Output of a DFT surrogate for materials that may not exist:

amorphous B0.6Al0.4O1.09N0.27 in contact with 4H-SiC; ML-r²SCAN with hybrid band edges (remark: a learned potential made the glass; this method failed a lab check); electron barrier from the semiconductor into the insulator 2.1 eV
amorphous Al0.8Be0.2O1.4 on monolayer WS2; ML-r²SCAN with hybrid band edges (remark: a learned potential made the glass; this method failed a lab check); electron barrier from the semiconductor into the insulator 2.1 eV
amorphous Ta0.6Y0.4O2.1 in contact with Si; ML-r²SCAN with hybrid band edges (remark: a learned potential made the glass; this method failed a lab check); electron barrier from the semiconductor into the insulator 1.0 eV
amorphous Al0.6Sr0.4Se1.3 in contact with 4H-SiC; ML-r²SCAN with hybrid band edges (remark: a learned potential made the glass; this method failed a lab check); electron barrier from the semiconductor into the insulator 0.5 eV
amorphous Al0.7Nd0.3O1.5 in contact with 4H-SiC; ML-r²SCAN with hybrid band edges (remark: a learned potential made the glass; this method failed a lab check; 4f levels left out); electron barrier from the semiconductor into the insulator 0.9 eV
amorphous Zr2Ga2O7 in contact with 1L WSe2; ML-r²SCAN with hybrid band edges (remark: a learned potential made the glass; this method failed a lab check); electron barrier from the semiconductor into the insulator 0.7 eV
amorphous Lu0.9Ta0.1O1.6 in contact with GaN; ML-r²SCAN with hybrid band edges (remark: a learned potential made the glass; this method failed a lab check); electron barrier from the semiconductor into the insulator 1.5 eV
amorphous Ti0.8Zn0.2O1.8 on Ge; ML-r²SCAN with hybrid band edges (remark: a learned potential made the glass; this method failed a lab check); electron barrier from the semiconductor into the insulator 1.3 eV